Formula & Theory & Remark & Electron barrier from the first layer into the second [eV] \\
\hline
Al$_{x}$Ga$_{1-x}$N (x = 0.1875)/In$_{0.1875}$Al$_{0.25}$Ga$_{0.5625}$N heterostructure on ZnO(0001) & ML-HSE06 + spin-orbit coupling & this method failed a lab check & -0.37 \\
AlAs$_{1-x}$Sb$_{x}$ (x = 0.875)/In$_{x}$Al$_{1-x}$Sb (x = 0.375) heterostructure on InAs(001) & ML-HSE06 + spin-orbit coupling & this method failed a lab check & 0.03 \\
In$_{0.1875}$Al$_{0.8125}$As$_{0.8125}$P$_{0.1875}$/In$_{x}$Al$_{1-x}$As (x = 0.3125) heterostructure on GaAs(001) & ML-HSE06 + spin-orbit coupling & this method failed a lab check & 0.07 \\
In$_{x}$Ga$_{1-x}$P (x = 0.125)/AlAs$_{1-x}$P$_{x}$ (x = 0.5) heterostructure on AlP(110) & ML-HSE06 + spin-orbit coupling & this method failed a lab check & -0.55 \\
AlAs$_{1-x}$P$_{x}$ (x = 0.5625)/Si$_{1-x}$Ge$_{x}$ (x = 0.375) heterostructure on AlSb(110) & ML-HSE06 + spin-orbit coupling & this method failed a lab check & -0.43 \\
Ge/Si$_{0.78125}$Ge$_{0.125}$Sn$_{0.09375}$ heterostructure on Ge(110) & ML-HSE06 + spin-orbit coupling & this method failed a lab check & -0.26 \\
Al$_{0.9375}$Ga$_{0.0625}$As$_{0.0625}$P$_{0.9375}$/Al$_{0.8125}$Ga$_{0.1875}$As$_{0.1875}$P$_{0.8125}$ heterostructure on GaAs(001) & ML-HSE06 + spin-orbit coupling & this method failed a lab check & 0.10 \\
ZnTe/Zn$_{x}$Cd$_{1-x}$Te (x = 0.9375) heterostructure on ZnTe(001) & ML-HSE06 + spin-orbit coupling & this method failed a lab check & -0.06 \\